Estimates from a network trained on simulations for materials that may not exist.

[ML-r²SCAN] RuOs8VSc3Ho2 (Pmma): shear modulus = 87 GPa